Machine-learning estimates, not calculations

At the ML-r2SCAN+rVV10 level, the ScGe(111) [Cmcm]/Ti₄O₅(100) [I4/m] interface shows an ideal work of separation (W_sep) of 2.06 J/m².

At the ML-r2SCAN+rVV10 level, Pm-3m BaMoO3(111) on Pm-3m ScAl3(111) shows an ideal work of separation (W_sep) of 3.23 J/m².